crystal, space group, theory, result
Sr₃Ti₂AsO₈, P3̄m1, ML-r2SCAN+U, hole effective mass in the ab plane 3.1 mₑ
HLiSO₄, P31c, ML-r2SCAN + spin-orbit coupling, spin splitting of the valence band 0.0 meV